Surrogate-model predictions

hexagonal Zr5Ge3 (10-10) on orthorhombic ZrGe2 (021)
functional: ML-predicted r²SCAN+rVV10
work of separation: 2.92 J m⁻²

F-43m BeS(110) on C2/c LaNbO4(110)
functional: ML-predicted r²SCAN+rVV10
work of separation: 0.85 J m⁻²

P63/mmc Ti2AlC(0001) on P213 PdGa(100)
functional: ML-predicted r²SCAN+rVV10
work of separation: 3.72 J m⁻²

orthorhombic TiSi (001) on monoclinic NbAs2 (20-1)
functional: ML-predicted r²SCAN+rVV10
work of separation: 2.07 J m⁻²

cubic YMg (100) on pyrochlore La2Sn2O7 (100)
functional: ML-predicted r²SCAN+rVV10
remark: this method failed a lab check: work of separation
work of separation: 3.65 J m⁻²

interface between Cd (0001) and SnO2 (110) (rutile type)
functional: ML-predicted r²SCAN+rVV10
remark: this method failed a lab check: a work of adhesion's change between two substrates
work of separation: 1.1 J m⁻²

Cr(110) on NaCl(110) (rock salt structure)
functional: ML-predicted r²SCAN+rVV10
remark: this method failed a lab check: a work of adhesion's change between two substrates
work of separation: 0.73 J m⁻²

hexagonal Tm (0001) on orthorhombic Pd2B (010)
functional: ML-predicted r²SCAN+rVV10
work of separation: 3.86 J m⁻²

L12 NbRh3 (110) on hexagonal MoS2 (0001)
functional: ML-predicted r²SCAN+rVV10
remark: this method failed a lab check: work of separation
work of separation: 1.82 J m⁻²

hexagonal NbAu2 (11-20) on rhombohedral RbDyO2 (10-11)
functional: ML-predicted r²SCAN+rVV10
remark: this method failed a lab check: work of separation
work of separation: 1.21 J m⁻²

tetragonal CuAlS2 (110) on rhombohedral KPrO2 (10-14)
functional: ML-predicted r²SCAN+rVV10
work of separation: 0.8 J m⁻²

perovskite LaRhO3 (110) on rhombohedral RbNdO2 (0001)
functional: ML-predicted r²SCAN+rVV10
work of separation: 1 J m⁻²